Machine-learning estimates, not calculations

The Co interstitial paired with a Ti substitutional on Al in alpha-aluminum(III) oxide [R-3c] was studied in estimated HSE, where its binding energy (positive if they attract) (Ti_Al(+1) + Co_i(+1) → Ti_Al–Co_i(+2)) equals -0.18 eV.

An Y substitutional on Ga paired with an Al substitutional on Ga in zinc-blende gallium monoarsenide was studied in ML-predicted HSE, where its binding energy (positive if they attract) (Al_Ga(0) + Y_Ga(0) → Al_Ga–Y_Ga(0)) equals 0.01 eV.

Within estimated r²SCAN, Li migration by the vacancy mechanism in AlN [P63mc] (wurtzite, on Al's site, paired with a vacancy of Al, charge -5) is found to have a migration barrier of 2.11 eV.

Within surrogate HSE, Al on Zn's site next to interstitial C in wurtzite ZnO [P63mc] is found to have a binding energy (positive if they attract) (Al_Zn(+1) + C_i(+2) → Al_Zn–C_i(+3)) of -1.2 eV.

Within ML-HSE, Mg on Ga's site next to interstitial K in zinc-blende GaP [F-43m] is found to have a binding energy (positive if they attract) (Mg_Ga(-1) + K_i(+1) → Mg_Ga–K_i(0)) of 0.52 eV.

Within ML-HSE, the vanadium interstitial paired with an Ag substitutional on Hf in baddeleyite-type hafnium(IV) oxide (remark: shallow levels aren't counted) is found to have a transition level above valence band (-1/-2) of 4.07 eV.

A Ti substitutional on Hf paired with a Ga substitutional on Si in hafnon (hafnium(IV) silicate) was studied in ML-estimated HSE (remark: shallow levels aren't counted), where its transition level below conduction band (-1/-2) equals 2.93 eV.

Au_i migration in elemental silicon (Si) [Fd-3m] (diamond-cubic, q = -1) was studied in estimated r²SCAN, where its migration barrier equals 0.58 eV.

Within surrogate HSE, a Ga monovacancy paired with a K substitutional on Ga in wurtzite gallium mononitride is found to have a binding energy (positive if they attract) (between neutral defects) of 3.15 eV.

The Cr interstitial paired with a N monovacancy in boron nitride (BN) [F-43m] was studied in estimated HSE, where its binding energy (positive if they attract) (between neutral defects) equals 5.02 eV.

Within ML-predicted r²SCAN, Mo_i migration in titanium(IV) oxide (TiO2) [P4_2/mnm] (rutile, q = +3) is found to have a migration barrier of 1.75 eV.

Within surrogate HSE, Ge on Zr's site next to interstitial Li in monoclinic ZrO2 [P21/c] is found to have a binding energy (positive if they attract) (Ge_Zr(-2) + Li_i(+1) → Ge_Zr–Li_i(-1)) of 0.85 eV.

Within estimated HSE, a Cl substitutional on O paired with a C substitutional on O in bixbyite diindium trioxide is found to have a binding energy (positive if they attract) (C_O(+6) + Cl_O(+1) → C_O–Cl_O(+7)) of -1.75 eV.

Within surrogate HSE, the K interstitial paired with a Pt substitutional on C in 4H-carborundum (remark: shallow levels aren't counted) is found to have a transition level above valence band (+2/+1) of 1.03 eV.

A S substitutional on O paired with a Na substitutional on Sn in alpha-tin(II) oxide [P4/nmm] was studied in surrogate HSE, where its binding energy (positive if they attract) (Fermi level at mid-gap) equals 0.03 eV.

As on O's site next to N on O's site in alpha-quartz SiO2 [P3221] was studied in ML-predicted HSE (remark: shallow levels aren't counted), where its transition level above valence band (0/-1) equals 5.18 eV.

Vacancy-mediated Y diffusion on the Zn sublattice in zinc telluride (ZnTe) [F-43m] (zinc-blende, q = -1) was studied in surrogate HSE, where its migration barrier equals 1.54 eV.

Within ML-predicted HSE, the C interstitial paired with a Ca substitutional on Al in rhombohedral lanthanum aluminium oxide [R-3c] (remark: shallow levels aren't counted) is found to have a transition level above valence band (+4/+3) of 0.01 eV.

Within ML-predicted HSE, a S substitutional on P paired with a Hf substitutional on In in zinc-blende indium monophosphide (remark: shallow levels aren't counted) is found to have a transition level above valence band (+1/0) of 1.3 eV.

Within estimated HSE, Al on Sc's site next to interstitial Mn in cubic Sc2O3 [Ia-3] (remark: shallow levels aren't counted) is found to have a transition level above valence band (+1/0) of 3.99 eV.

Within surrogate r²SCAN, vacancy-mediated Ba diffusion on the Ir sublattice in iridium (Ir) [Fm-3m] (fcc) is found to have a migration barrier of 2.85 eV.

The K interstitial paired with the Cl interstitial in cubic yttrium sesquioxide was studied in ML-estimated HSE, where its binding energy (positive if they attract) (Cl_i(+1) + K_i(+1) → Cl_i–K_i(+2)) equals -0.02 eV.

Within estimated HSE, the O interstitial paired with the Co interstitial in diamond-cubic germanium is found to have a binding energy (positive if they attract) (between neutral defects) of 0.35 eV.

Vacancy-mediated Sc diffusion on the Zn sublattice in zinc monosulfide (ZnS) [F-43m] (zinc-blende, q = -1) was studied in ML-predicted r²SCAN, where its migration barrier equals 1.55 eV.